These notes report only estimates from a machine-learned model of what the named methods would give, not calculations or measurements. Some random noise has been added.

What does ML-predicted r2SCAN give for the film-substrate work of separation (including relaxation, with the impurity remaining on the surface where it is more stable) of an interface holding H at a dose of 7.2e14 cm^-2 between Ag(001) and Al2O3(0001) (corundum structure) (remark: not checked against measurements)? 0.25 J m⁻².
For reference, the ML-predicted r²SCAN+rVV10 work of separation for the Ir(111)/Nb2O5(110) (B-type pentoxide structure) boundary decorated with Mg at an areal density of 13.6 nm^-2 (remark: this method failed a lab check: a work of adhesion's change between two substrates) is 2.8 J m⁻².
For a system consisting of a complex of C substituting for O and F substituting for O in ordered Hf<sub>0.5</sub>Zr<sub>0.5</sub>O<sub>2</sub> (Pc, no. 7, an ordered alloy), the ML-predicted HSE06 E<sub>b</sub> (> 0 is attractive) for neutral defects is about 2.49 eV.
Result for Ir(111) bonded to LaPO4(001) (monazite structure) with 3.3e14 H atoms per square centimetre in between (remark: not checked against measurements), ML-predicted r2SCAN level, relaxed work of adhesion: 0.45 J m⁻².
We consider TiSi2(111) (C49 structure) covered first with F at a coverage of 0.46 ML and then with Cu3Au(111) (remark: not checked against measurements), for which the ML-predicted r2SCAN relaxed separation energy per unit area is 0.2 J m⁻².
The short answer is that the ML-predicted HSE06 pairing energy (neutral pair from neutral constituents, positive means attraction) for the B–Ni complex (B<sub>i</sub>–Ni<sub>Al</sub>) in B3 AlAs is 2.9 eV.
Checked the ML-predicted HSE06 E$_{bind}$ for neutral defects (energy released on pairing) for a vacancy–Sb defect pair (V$_{Se}$–Sb$_{Se}$) in zinc-blende ZnSe and got 2.3 eV.
Within ML-predicted r2SCAN, the dopant segregation energy (best interface site relative to the semiconductor interior, negative if the interface is preferred) for an extra Ti atom between lattice sites in the interfacial region of TiSi2/Ge(110) (remark: an idealized interface) comes to about -2.8 eV.
For a Ta_Si-v_Si pair in 3C-carborundum, the binding energy for neutral defects (> 0 is attractive) at the ML-predicted HSE06 level of theory is 1.43 eV.
Evaluating the neutral complex binding energy for an extra Pt atom on the monolayer immediately neighbouring C occupying one Mo site in 1L-MoS2 with ML-predicted HSE06 gives 4.9 eV.
Entry for a vacancy with one Sb and three As on neighbouring lattice sites in Si-I (remark: all defects neutral): ML-predicted HSE06 cumulative binding energy = 6.5 eV.
The ML-predicted HSE06 result for the binding energy for neutral pair from neutral constituents (positive if bound) of interstitial Hf next to interstitial vanadium in zinc-blende CdTe (F-43m) is 2.2 eV.
Result for the Cu(001)/ZrN(001) (rock salt structure) boundary decorated with C at an areal density of 8.4 nm^-2 (remark: not checked against measurements), ML-predicted r2SCAN level, separation energy per unit area (after relaxation, impurity kept on the side that minimizes the energy): 1.2 J m⁻².
